Crystal & Space group & Functional & Hole effective mass mp* [m0] \\
\hline
Pt2MnO5 & C2/c, #15 & ML-r2SCAN+U & 2.8 \\